# Learned estimates of DFT results

With ML-r²SCAN+rVV10 with HSE06 band edges, we obtain for Ibam Ba2ZnSb2(010) on P-3m1 Hf2N2S(01-11) a valence band lineup (Ba$_{2}$ZnSb$_{2}$ measured from Hf$_{2}$N$_{2}$S) of 1.33 eV. With ML-DFT-r2SCAN, we obtain for non-crystalline 48.1ZrO$_{2}$-42.6HfO$_{2}$-9.3Nb$_{2}$O$_{5}$ (mol%) (remark: a learned potential made the glass) an ε(0) of 22.0. With ML-r²SCAN on a learned potential's paths, we obtain for migration of the Au vacancy in Au$_{3}$AsS$_{4}$ (Pmn2$_{1}$) (ion charge: 1, path: the easiest) a migration barrier of 0.49 eV. With ML-r²SCAN+rVV10, we obtain for YBi$_{3}$S$_{6}$ (P2$_{1}$/m) (remark: without LO-TO splitting) a highest phonon wavenumber at q = 0 (without LO–TO splitting) of 310 cm⁻¹.